A fitted model's guesses for materials that may not exist (not simulated directly).

Ca2PdRuSi2 (P-4m2) by ML-r2SCAN -> reflectance at the dip 35.7 %
In2Ni3Zn (P63/mmc) by ML-r2SCAN -> reflectance at the dip 43.4 %
Sb4AsSe7 (P-3m1) by ML-r2SCAN -> reflectance at the dip 58.3 %
Pd2PtCu3 (Cmmm) by ML-r2SCAN -> reflectance at the dip 54.0 %
Cu2Ge6IrS12 (Pnnn) by ML-r2SCAN+rVV10 -> reflectance at the dip 25.9 %
Ba2PdMg5 (Pbam) by ML-r2SCAN -> reflectance at the dip 55.7 %
NdNiSi (P4/nmm) by ML-r2SCAN -> reflectance at the dip 38.0 %
Sc3Pd2RuAl3 (P-62m) by ML-r2SCAN -> reflectance at the dip 43.1 %
Y2NiSrSi2 (Pmm2) by ML-r2SCAN -> reflectance at the dip 33.8 %
HfPdAu6 (P4/mmm) by ML-r2SCAN -> reflectance at the dip 48.9 %
YPt2Sn (Cmcm) by ML-r2SCAN -> reflectance at the dip 42.9 %
Mg5AgGa4 (P4/mmm) by ML-r2SCAN -> reflectance at the dip 63.6 %
YGaPb8 (Cmmm) by ML-r2SCAN -> reflectance at the dip 72.0 %
Ti6CuGa (P-4m2) by ML-r2SCAN -> reflectance at the dip 47.3 %
La2NiPd2AgZn3 (Amm2) by ML-r2SCAN -> reflectance at the dip 49.3 %
ZnHf3N2 (P63/mmc) by ML-r2SCAN -> reflectance at the dip 52.3 %
Ir7Si17 (P6/mmm) by ML-r2SCAN -> reflectance at the dip 36.8 %
Fe3ReIr2PdW (Pm) by ML-r2SCAN -> reflectance at the dip 57.7 %
La3RhAl3Sn2 (P-62m) by ML-r2SCAN -> reflectance at the dip 47.9 %
Mg5GaCu4Si (Pm) by ML-r2SCAN -> reflectance at the dip 63.0 %
Sc2Ag3Sb3 (R-3m) by ML-r2SCAN+rVV10 -> reflectance at the dip 46.9 %
Ba3Hf4MnTe4 (Pc) by ML-r2SCAN -> reflectance at the dip 30.3 %
MnPt6Al (P4/mmm) by ML-r2SCAN -> reflectance at the dip 55.7 %
Ti2V12Fe15Ir5Pd2 (P4/mmm) by ML-r2SCAN -> reflectance at the dip 53.4 %
V2MoTe6 (C2/m) by ML-r2SCAN -> reflectance at the dip 40.1 %
Sn3Ag4Ga4 (Immm) by ML-r2SCAN -> reflectance at the dip 74.1 %
GaIrIn6 (P4/mmm) by ML-r2SCAN -> reflectance at the dip 64.8 %
LaHf7Mg7Sn2Rh19 (R3m) by ML-r2SCAN -> reflectance at the dip 40.0 %
YPtGa2 (Cmcm) by ML-r2SCAN -> reflectance at the dip 44.5 %
Dy3Ru2Pt (P4/mmm) by ML-r2SCAN -> reflectance at the dip 38.1 %
MgNiGe2 (Cmcm) by ML-r2SCAN -> reflectance at the dip 54.1 %
ScHf4Zr4 (I4/mmm) by ML-r2SCAN -> reflectance at the dip 45.2 %